a-HfO₂-La₂O₃-Na₂O (22.3 mol% La₂O₃ and 5.1 mol% Na₂O, balance HfO₂) / ML-r2SCAN (remark: a learned potential made the glass) / static dielectric constant 20.6
a-Al₂O₃-SiO₂-CaO-Li₂O (32.2 mol% Al₂O₃, 20.1 mol% CaO and 2 mol% Li₂O, balance SiO₂) / ML-r2SCAN (remark: a learned potential made the glass) / static dielectric constant 7.14
amorphous Sn69Mo20In11 oxide / ML-r2SCAN (remark: a learned potential made the glass) / static dielectric constant 14.9
amorphous Si94La6 oxynitride with 5% N / ML-r2SCAN (remark: a learned potential made the glass) / static dielectric constant 4.90
a-Si₀.₅₆B₀.₄₄OxNy (N/(N+O) = 0.21) / ML-r2SCAN (remark: a learned potential made the glass) / static dielectric constant 4.19
a-Y₂O₃-SrO (33.3 mol% Y₂O₃, balance SrO) / ML-r2SCAN (remark: a learned potential made the glass) / static dielectric constant 15.4
a-Zr₀.₆₈Si₀.₁₈Ti₀.₁₄O₂ / ML-r2SCAN (remark: a learned potential made the glass) / static dielectric constant 19.1
amorphous Si79Al21 oxynitride with 58% N / ML-r2SCAN (remark: a learned potential made the glass) / static dielectric constant 7.46
a-SiO₂-SrO-Al₂O₃ (38.9 mol% SrO and 14.3 mol% Al₂O₃, balance SiO₂) / ML-r2SCAN (remark: a learned potential made the glass) / static dielectric constant 8.2
amorphous Al57Si33Zr5Hf5 oxide / ML-r2SCAN (remark: a learned potential made the glass) / static dielectric constant 7.6
a-Ge₁₇In₁₅Sb₁₂Se₅₆ / ML-r2SCAN (remark: a learned potential made the glass) / static dielectric constant 22.3
a-Al₁₇S₁₇Se₆₆ / ML-r2SCAN (remark: a learned potential made the glass) / static dielectric constant 8.3
amorphous Al64Co36 oxide / ML-r2SCAN (remark: a learned potential made the glass) / static dielectric constant 10.3
a-Ga₁₇Ge₄₃Se₄₀ / ML-r2SCAN (remark: a learned potential made the glass) / static dielectric constant 18.7
amorphous Pb46Te37Al11Bi6 oxide / ML-r2SCAN (remark: a learned potential made the glass) / static dielectric constant 18.4
a-Ge₂₈Se₅₅Sn₁₂Te₅ / ML-r2SCAN (remark: a learned potential made the glass) / static dielectric constant 17.8